Hf2Te11 in Amm2; ML-r²SCAN; estimated E_gap: 0.00 eV
Mg2ZnHgSe4 in Pmc2_1; ML-r²SCAN; r2SCAN electronic dielectric constant: 5.73
Ba4Hf3TiO12 in I4mm, O migration by the vacancy mechanism, charge: -2, path: the easiest; ML-HSE06 on a learned potential's paths; migration energy barrier: 0.76 eV
molybdenum in Im-3m, isolated Ti solute atom; ML-r²SCAN; solution energy referenced to the solute's elemental chemical potential: -0.98 eV